Estimates for ideal, clean interfaces

* LaOF(001) on top of YSF(0001): surrogate r²SCAN+rVV10 work of separation 1.49 J/m²
* MnPt(110) on top of MoSe2(0001): surrogate r²SCAN+rVV10 (remark: this method failed a lab check: work of separation) work of separation 0.97 J/m²
* Zr2InN(0001) on top of PtCoO2(0001): surrogate r²SCAN+rVV10 work of separation 7.17 J/m²
* Pnnm RuAs2(010) on R-3c LaAlO3(0001): surrogate r²SCAN+rVV10 work of separation 1.11 J/m²
* Tb(10-10) on top of Mg2Si(111): surrogate r²SCAN+rVV10 (remark: this method failed a lab check: work of separation) work of separation 1.7 J/m²
* NiAl(111) on top of PdSi(101): surrogate r²SCAN+rVV10 work of separation 3.24 J/m²
* YSF(10-10) on top of AuBr(001): surrogate r²SCAN+rVV10 work of separation 0.15 J/m²
* Zr2InN(0001) on top of Ca(100): surrogate r²SCAN+rVV10 work of separation 1.8 J/m²